Estimated by a model fitted to DFT

We ran ML-predicted r²SCAN+rVV10 on Pmmn RuB2(100) on P6322 Ni3N(11-21) and found that its work of separation is 4.04 J/m². We ran ML-predicted r²SCAN+rVV10 on an AgBr(100) [Fm-3m]/Sb$_2$Se$_3$(100) [Pnma] junction and found that its work of separation is 0.38 J/m². When Fd-3m LiGa(111) on Fm-3m NbC(100) is calculated with ML-predicted r²SCAN+rVV10, the work of separation is 1.31 J/m². We ran ML-predicted r²SCAN+rVV10 on a Cr$_3$C$_2$(001) [Pnma]/TiSi$_2$(001) [Cmcm] junction and found that its work of separation is 4.05 J/m². When a TaSi$_2$(0001) [P6$_4$22]/YCu$_5$(0001) [P6/mmm] junction is calculated with ML-predicted r²SCAN+rVV10, the work of separation is 4.29 J/m². When a Nb$_4$N$_5$(001) [I4/m]/Hf$_2$Si(001) [I4/mcm] junction is calculated with ML-predicted r²SCAN+rVV10, the work of separation is 3.85 J/m². When a Ca(001) coating on AlN(10−10) is calculated with ML-predicted r²SCAN+rVV10 (remark: this method failed its lab check), the work of separation is 1.74 J/m². When a ThNi$_2$(0001) [P6/mmm]/Nb$_2$C(011) [Pnma] junction is calculated with ML-predicted r²SCAN+rVV10, the work of separation is 3.98 J/m².